Machine-learning estimates, not calculations

| Crystal | System | Method | Result |
|---|---|---|---|
| hafnon, HfSiO4 | La_Si-Sn_Hf complex | ML-predicted HSE06 | fixed-charge binding energy (q = -1) 0.45 eV |
| zinc-blende ZnS | Zr_i^+2 | ML-estimated r2SCAN | activation energy for migration 1.33 eV |